Values estimated by a neural network for materials that may not exist (not simulated directly)

## La3Ti7Al49V7Cu2W7 (space group Amm2, orthorhombic)
ML-r²SCAN results
calculated density: 5.31 g/cc